Task: estimate the ML-r2SCAN+rVV10 result for Bi12P7Sr (space group R3m).
Answer: bulk modulus B_0 37.1 GPa